Estimates, from a fitted model

# ML-estimated energy of formation [eV per atom]; ML-estimated mean atomic volume [Å³ per atom]; ML-estimated bulk modulus [GPa]
TaCo2Ge is -0.39 12.95 220
MgH8TeO8 is -1.32 8.69 41
Ru3S is -0.16 14.03 220
Mn3Ge9P4O30 is -2.15 12.92 90
Rb2NaLaCl6 is -2.44 31.8 18
KCdI3 is -1.10 38.1 16
K2NaCeH6 is -0.49 16.07 25
Rb2PbBr6 [P2_1/c, monoclinic] is -1.31 35.1 13